Compound, Symmetry, Case, Theory, Remark, Result
La₃Sr₂Sb, Fd3̄m, -, ML-r²SCAN, -, Drude plasma frequency 1.85 eV
amorphous Si62Mg24Y14 oxynitride with 12% N, -, -, an ML model of a learned potential, -, density (d) 2.99 g/cm³
"CdO/Mg₀.₂₅Cd₀.₀₆₂₅Zn₀.₆₈₇₅O heterojunction, pseudomorphic on ZnO(0001)", -, -, ML-HSE06 with spin–orbit coupling, this method failed a lab check, conduction band offset E_c(second layer) − E_c(first layer) 1.37 eV
AlZn₂NaTe₄, I4̄, "neutral vacancy on the Te sublattice (V_Te), Te-rich", ML-r²SCAN+D4, -, ΔE_f 2.96 eV
SnZnRb₂Te₄, I4̄2m, "neutral vacancy on the Te sublattice (V_Te), Te-rich", ML-r²SCAN+rVV10, -, ΔE_f 1.50 eV
MoSb on amorphous ZrO2, -, -, ML-r²SCAN, a learned potential made the glass, unrelaxed work of adhesion 0.37 J/m2
FeCoLiF₆, P321, "migration of the Li vacancy, ion charge: 1, path: the easiest", ML-r²SCAN+U on a learned potential's paths, -, migration barrier 0.63 eV
VIrO₄, C2/m, "(110)-oriented surface, from the bulk band edges", ML-r²SCAN+U, -, E_vac − E_VBM 5.72 eV
B₉H₁₉AlN₂, Pmmn, -, ML-r²SCAN+rVV10, -, m_h* 6.3 m0
Co₆₀Y₁₁C₆, Im3̄m, (110)-oriented surface, ML-r²SCAN, -, fluorine adsorption energy calculated with the r²SCAN functional -2.51 eV
NiCo₁₀In₅Sc₄Zr₂, I4̄m2, -, ML-r²SCAN, -, Drude plasma frequency 2.48 eV
Fe3In2Mo3O12, Ia-3d, -, "ML-HSE06, on the structure from r²SCAN+U", -, high-frequency dielectric constant ε_∞ 5.17
"Ga₀.₅₆₂₅In₀.₄₃₇₅As/ZnTe₀.₆₂₅Se₀.₃₇₅ heterojunction, pseudomorphic on InAs(001)", -, -, ML-HSE06 with spin–orbit coupling, this method failed a lab check, conduction band offset E_c(second layer) − E_c(first layer) 1.02 eV
CaSb2F8, C2/m, -, ML-r²SCAN and r²SCAN+rVV10, -, high-frequency dielectric constant ε_∞ 2.65
gallium niobate, P2/c, -, ML-DD-r²SCANH with spin-orbit coupling, -, predicted energy gap 5.21 eV
GaLaSr₂S₅, Cmc2₁, -, ML-r²SCAN+rVV10, -, effective mass of electrons 0.43 m0
CaO(100)/In₄Sn₃O₁₂(001) heterointerface, -, -, ML-r²SCAN+rVV10 with HSE06 band edges, -, valence band offset E_v(film) − E_v(substrate) 1.13 eV
Li3NbS4, I-43m, -, ML-r²SCAN, without LO-TO splitting, maximum zone-center phonon frequency (no LO-TO splitting) 420 cm-1
V₂NdSbO₈, C2, -, ML-r²SCAN, 4f levels left out, predicted energy gap 2.72 eV
interface between BaAu and amorphous HfO₂, -, -, ML-r²SCAN, a learned potential made the glass; this method failed a lab check, eWF 3.30 eV
Ga₂CaN₂, P6₃/mmc, -, ML-r²SCAN, -, incompressibility 134 GPa
Rh₁₁Pd₂₁In₂₁Zn₈Y₃, Cmc2₁, -, ML-r²SCAN, -, incompressibility 135 GPa
WGeNbS₂, P3m1, -, ML-r²SCAN+rVV10, -, formation energy per atom -0.67 eV atom⁻¹
TbAcO₃, Pnma, -, ML-r²SCAN, -, optical dielectric constant calculated with r2SCAN 4.23
Be3Ga2Si6O18, P6/mcc, -, "ML-HSE06, on the structure from r²SCAN", -, high-frequency dielectric constant ε_∞ 2.51
"RuAl₂(111)/Mg₃Sb₂(0001) heterointerface, fit 2", -, -, ML-r²SCAN+rVV10 with HSE06 band edges, -, valence band offset E_v(film) − E_v(substrate) 0.88 eV
MoMg₃N₄, I4̄2m, -, ML-HSE06, -, formation energy per atom -0.79 eV atom⁻¹
Ca₃SbN, P6₃/mmc, N self-interstitial (Nᵢ), ML-r²SCAN+rVV10 with HSE06 band edges, further charges may be stable, (0/+1) thermodynamic transition level above the valence band edge 0.33 eV
two-layer TaOF₃, -, -, ML-r²SCAN+rVV10, this method failed a lab check, reversible work of separation per unit interface area 0.387 J/m2
amorphous Sb33Ta36S31, -, -, ML-r²SCAN+rVV10, a learned potential made the glass, modulus of elasticity in tension 63 GPa
ZrCu₆O₈, Fm3̄m, -, "ML-r²SCAN, quasi-harmonic to first order", -, α_V/3 at 300 K (r2SCAN) 6.6 ×10⁻⁶ K⁻¹
glassy Sb₄₁Se₃₃Ge₂₃Te₃, -, -, ML-r²SCAN with HSE06's shift, a learned potential made the glass; this method failed a lab check, predicted E_Tauc 0.46 eV